Learned estimates of DFT results (not first-principles results):

With ML-r2SCAN meta-GGA, we obtain for a neutral vacancy on the N sublattice in ZrSc₄N₅ [C2/m] (N-rich) an E_form of 4.3 eV.
Calculations on a neutral N vacancy in ZrTaN3 [C2221] (N-rich) with ML-r2SCAN meta-GGA yield an E_form of 1.9 eV.
Calculations on a neutral vacancy on the S sublattice in Pt₂Y₂S₇ [Fd-3m] (S-rich) with ML-r²SCAN+rVV10 yield an E_form of 1.9 eV.
Calculations on a neutral vacancy on the Sr sublattice in ordered Ba₀.₂Sr₀.₈O [P6₃/mmc] (Sr-rich) with ML-r2SCAN meta-GGA yield an E_form of 7.6 eV.